Estimated by a model fitted to DFT

SiO2 in P3221, interstitial F atom with charge +1, α-quartz by ML-estimated HSE06 → migration barrier 1.56 eV
β-Ga2O3 in C2/m, nearest-neighbour pair of an empty O lattice site and Cr at an interstitial site by ML-estimated HSE06 → energy lowering upon pairing, v_O(+2) + Cr_i(+3) → v_O–Cr_i(+5) -1.51 eV
cubic diamond (C), Lu on C's site next to Se on C's site by ML-estimated HSE06 → energy gain upon Lu_C(-1) + Se_C(+2) → Lu_C–Se_C(+1) 3.8 eV
polar orthorhombic HfO2 in Pca21, Re_Hf-Sc_Hf complex by ML-HSE06 (remark: shallow levels aren't counted) → location of ε(-5/-6) above the valence band edge 5.77 eV
monoclinic ZrO2 in P21/c, substitutional Cu on the Zr site paired with the In-on-Zr substitution at nearest-neighbour distance by surrogate HSE06 → binding energy (positive if they attract) (Cu_Zr(-3) + In_Zr(-1) → Cu_Zr–In_Zr(-4)) -0.32 eV
zinc-blende GaAs in F-43m, F on As's site next to Te on As's site by ML-HSE06 → binding energy of the neutral pair 0.59 eV
bulk 2H-WSe2, interstitial Na beside Ta replacing a W atom by estimated HSE06 → binding energy (positive if they attract) (Ta_W(-1) + Na_i(+1) → Ta_W–Na_i(0)) 0.39 eV
In0.5Ga0.5As, with In and Ga in alternate (001) planes (the real alloy is mostly random), Ti on Ga's site next to W on Ga's site by surrogate HSE06 → binding energy (positive if they attract) (Fermi level at mid-gap) -0.21 eV
rock-salt MgO, chromium atom at an interstitial site beside niobium substituting for magnesium by estimated HSE06 → binding energy (positive if they attract) (Nb_Mg(+3) + Cr_i(+2) → Nb_Mg–Cr_i(+5)) -2.04 eV
3C-SiC in F-43m, P-on-Si substitution as a nearest neighbour of one Re atom in place of a host C atom by surrogate HSE06 → energy released by the reaction P_Si(+1) + Re_C(+2) → P_Si–Re_C(+3) -0.66 eV
alpha-SnO, Mn substituting for Sn as a nearest neighbour of substitutional Na on the Sn site by ML-estimated HSE06 (remark: shallow levels aren't counted) → 0/-1 transition level relative to the CBM (downward) 0.14 eV
rock-salt TiN, H_N-V_N pair by ML-predicted r2SCAN → migration barrier 2.31 eV